a film of a-Sn0.7Nb0.3O2.15 on gallium nitride was studied in ML-r2SCAN with hybrid band edges (remark: a learned potential made the glass; this method failed a lab check), where its ΔE_c (Sn0.7Nb0.3O2.15 minus GaN) equals -0.26 eV.

TiNbRu2 in Pmmn was studied in ML-r²SCAN, where its predicted energy gap equals 0.00 eV.

Within ML-r2SCAN+rVV10 with HSE06 band edges, an interstitial hydrogen atom in Hf2PdS6 in C2/m (growth conditions most conducive to defect formation) (remark: further charges may be stable) is found to have a defect formation energy with E_F halfway between the VBM and CBM of 0.54 eV.

Within ML-r2SCAN with HSE06 band edges, a bromine-for-selenium substitution in Mg6Se5S in C2/m (remark: further charges may be stable) is found to have a donor level (+1/0) above E_v of 2.78 eV.